Please note that all values here are machine-learned estimates of the indicated method's results, not actual calculations or measurements. Some random noise has been added.

Result for Si3N4 with Mg occupying one Si site sitting right next to one H atom in an interstitial position, estimated HSE06 level, pair binding strength (energy by which the neutral pair lies below its separate neutral constituents): about 4.39 eV.
Here the impurity-modified work of separation for the Ru(0001)/litharge-type PbO(001) boundary decorated with a sheet density of 3.2e14 N atoms per cm² (remark: this method failed a lab check: a work of adhesion's change between two substrates) is given by estimated r2SCAN+rVV10 as about 0.69 J/m².
Turning to a single Ag interstitial at the Li/Si(111) interface (remark: an idealized interface), the estimated r2SCAN segregation energy (best interface site versus semiconductor bulk, negative values favour pile-up) amounts to -2.95 eV.
According to estimated HSE06, the neutral complex binding energy for Cd on the Y sublattice and Se occupying one O site on neighbouring sites in Y2O3 equals about 1.42 eV.
The estimated r2SCAN segregation energy (minimum dopant energy over interface sites minus its energy within the semiconductor) for an interstitial Zr atom at the junction of HfH2 and Si(111) (remark: an idealized interface) is -2.1 eV.
For Ag at an interstitial site at the Si(001) face beneath a layer of VGe2 (remark: an idealized interface), the interface segregation energy (referenced to the dopant inside the semiconductor, negative if the best interface site attracts it) at the estimated r2SCAN level of theory is -2.6 eV.
For P substituting for La and a single Co interstitial in adjacent positions in the LaAlO3 lattice (remark: all defects neutral), estimated HSE06 gives the pair binding energy as 2.5 eV.
In this work, the binding energy of the added interstitial for the dopant-decorated vacancy C3V in silicon after capturing the Cr interstitial (remark: all defects neutral) at the estimated HSE06 level is 2.94 eV.
Within the estimated HSE06 approximation, the neutral-pair binding energy (positive when the pair is more stable than its separate neutral parts) for a pair of adjacent defects in bulk 2H-WSe2 comprising the Ta-on-W substitution and an extra F atom between lattice sites takes the value about 0.98 eV.
What does estimated r2SCAN+rVV10 give for the impurity-modified work of separation of Cu(111)/molybdenum disilicide-type WSi2(001) with F at a dose of 1.3e15 cm^-2 between film and substrate (remark: this method has passed no lab check, and failed one on pairs that react)? about 0.3 J/m².
The pair binding energy (neutral charge states, negative if unbound) obtained with estimated HSE06 for the O-on-Si substitution with a single Mn atom replacing Si as its nearest neighbour in Si is 1.4 eV.
Result for the Pd interstitial at the interface of W (bcc) on Ge(110) (remark: an idealized interface), estimated r2SCAN level, segregation energy per atom (most stable interface position minus a position inside the semiconductor): about -1.9 eV.
In the case of substitutional Zr in the first coordination shell of Mg on the Si sublattice in Si (Fd-3m), the association energy (energy released on pairing, with all species neutral) from estimated HSE06 is 1.9 eV.
Next is TiAl-ended antiperovskite-type Ti3AlN(111) coated with Nb(110), with Mn at an areal density of 7.4 nm^-2 at the boundary (remark: not checked against measurements), where estimated r2SCAN puts the work of separation at 4.10 J/m².
The table lists the estimated HSE06 neutral-state binding energy for a single Ti vacancy and N on the O sublattice in adjacent positions in the SrTiO3 lattice as 1.9 eV.
We consider an extra Cr atom between lattice sites at the interface between RhSi (FeSi type) and Si(001) (remark: an idealized interface), for which the estimated r2SCAN bulk-to-interface segregation energy is -1.8 eV.
If you need the interfacial segregation energy (energy at the preferred interface site, taking the semiconductor interior as zero) for the Pt/Ge(001) interface with interstitial Zn (remark: an idealized interface), estimated r2SCAN gives -2.5 eV.
